GdHS [P3], (11-21) surface by ML-r²SCAN → surface energy 0.91 J/m²
Ca₉Mg₄Zn₆Ni₁₀Sn₆As₂₀ [P3̄m1, trigonal] by ML-r2SCAN+rVV10 → bulk modulus 79 GPa
RbScMo2O8 [P-3m1] by ML-r²SCAN (remark: without LO-TO splitting) → highest zone-center phonon 996 cm⁻¹
amorphous C39Nb25Al19Ta17 oxide by ML-r²SCAN (remark: a learned potential made the glass) → static dielectric constant 10.0
Sc₂ZnSn [P321, trigonal], (101̄0) face by ML-RPBE → adsorption energy of OH by RPBE -2.19 eV
NaBaCdBi [F-43m] by ML-r²SCAN → electronic permittivity 25.6
Y₂PdZnGe₂O₂ [P4̄m2, tetragonal] by ML-r²SCAN → bulk modulus 94 GPa
TiPt₃/CdSe (101̄0) by ML-r²SCAN → interface energy 1.04 J/m²
SrY₂MnZn₃S₈ [I4/mcm, tetragonal] by ML-r²SCAN → electron effective mass 0.68 electron masses
MnV2(PO4)2 [P21/c] by ML-r2SCAN+U → hole mass 22.7 m_e
RhAlNi [P2₁/m, monoclinic], (100) face by an ML model of the study of adsorption in HSE06+D4 (starting from r2SCAN's structures) → adsorption energy of CO by HSE06+D4 -2.14 eV
Gd₂W₃O₁₂ [C2/c, monoclinic] by ML-r²SCAN → electronic permittivity by r2SCAN 3.92
BaSrMgSb₂ [Cmc2₁, orthorhombic] by ML-HSE → electronic permittivity 8.6
AgTaS₃ [Pnma, orthorhombic], (001) face, from the bulk band edges by ML-HSE → ionization energy 6.16 eV
amorphous SiO₂/HfO₂ with a mixed-oxide dipole layer (75% Na, 25% Yb) by ML-r²SCAN (remark: a learned potential made the glass; this method failed a lab check; the HfO2 is largely crystalline) → threshold shift -1.336 V
Ag₆NbF₁₂ [R3̄, rhombohedral] by ML-HSE → predicted band gap 0.00 eV
Sr₂Cu₂As₃ [C2/m, monoclinic] by ML-DD-RSH-CAM with spin-orbit coupling → predicted band gap 0.35 eV
single-layer Bi₂Se₃ supported on WSi₂ (110) by ML-r2SCAN+rVV10 with HSE06 band edges (remark: this method failed a lab check) → electron barrier -0.74 eV
Nb₃In/Ga₂AsP (001) by ML-r2SCAN with HSE06 band edges (remark: this method failed a lab check) → electron barrier 0.98 eV
Y₂RhP [Ibam, orthorhombic], (010) face by ML-r²SCAN → work function 3.20 eV
interface of SrHfO₃ with BiInO₃, (001) orientation, at the in-plane lattice constant of KSbO₃ by an ML model of a dielectric-dependent hybrid + spin-orbit coupling (remark: this method failed a lab check) → electron barrier from the first layer into the second -1.47 eV
SnSb₂Te₄ (0001) covered by MgSiAs₂ (100) by ML-r2SCAN+rVV10 (remark: this method failed a lab check) → work of separation 0.38 J/m²
Nb₅W₃ [Im3̄m, cubic] by ML-r²SCAN → formation energy -0.03 eV per atom
PtS (101) covered by Ag₂SeO₄ (001), coincidence cell 2 by ML-r2SCAN+rVV10 (remark: this method failed a lab check) → work of separation 1.00 J/m²